crystal  symmetry  case  method  remark  result
Si6SnGe2Ru4  Pnma  (001) surface, from the bulk band edges  ML-r2SCAN  -  IP 4.6 eV
ScRu/H-terminated diamond(111)  -  -  ML-r2SCAN  -  interface energy 0.4 J/m^2
a-Ge0.37Te0.26Se0.37  -  -  ML-r2SCAN+rVV10  a learned potential made the glass  formation energy -0.1 eV/atom
rhombohedral IrAsS  No. 160  -  ML-r2SCAN  -  high-frequency dielectric constant ε_∞ 14
triclinic Ca6Hf3Mn6MoO23  No. 2  at 300 K  ML-r2SCAN+U  -  lattice contribution to thermal conductivity in the isotopically pure limit 4 W/m·K
a-HfO2 covered by largely disordered VZr  -  -  ML-r2SCAN  a learned potential made the glass; this method failed a lab check  WF_eff 3.6 eV
Lu(0001) deposited on NbP(001)  -  -  ML-r2SCAN+rVV10  this method failed a lab check  ideal work of separation 3.9 J/m^2
a-Ga0.04Ge0.16As0.06Te0.55Se0.19  -  -  ML-r2SCAN+D3  a learned potential made the glass  formation energy 0.0 eV/atom